Rough figures, taken from calculations and perturbed at random.

Estimated partition energy (inside Si0.5Ge0.5 less inside Si) for an interstitial Li atom at the Si0.5Ge0.5-on-Si(001) interface (incorporated dose: 1.69x10^14 at/cm2) (remark: the alloy is an ordered stand-in) (approximate r²SCAN): about -0.2 eV.
The approximate HSE result for the partition energy (inside Ge less inside Si) of H as an interstitial at the interface of Ge on Si(111) (1.95×10¹⁴ per cm²) is 0.02 eV.
For Bi incorporated on As or P sites at the In0.5Ga0.5As/InP(001) heterojunction interface (incorporated dose: 1.43x10^14 at/cm2), approximate r²SCAN gives the partition energy (inside In0.5Ga0.5As less inside InP) as about -0.3 eV.
Approximate HSE | the copper interstitial at the interface between InAs and the GaSb(001) substrate (incorporated dose: 1.33x10^14 at/cm2) | partition energy (inside InAs less inside GaSb) | about -0.06 eV
Next is the hydrogen interstitial at the interface between In0.5Ga0.5P and the GaAs(001) substrate (incorporated dose: 1.56x10^14 at/cm2), where approximate HSE puts the partition energy (inside In0.5Ga0.5P less inside GaAs) at about -0.32 eV.
Here the partition energy (inside Si less inside Si0.75Ge0.25) for Li as an interstitial at the interface of Si on Si0.75Ge0.25(001) (1.66×10¹⁴ per cm²) (remark: the alloy is an ordered stand-in) is given by approximate HSE as 0.02 eV.
The value we adopt for the approximate r²SCAN partition energy (inside AlAs less inside GaAs) of N in place of As at the interface of AlAs on GaAs(001) (1.56×10¹⁴ per cm²) is -1.3 eV.
If approximate r²SCAN is used for Fe incorporated on Ga or In sites at the In0.5Ga0.5P/GaAs(001) heterojunction interface (incorporated dose: 1.56x10^14 at/cm2), the resulting partition energy (inside In0.5Ga0.5P less inside GaAs) is about -0.14 eV.
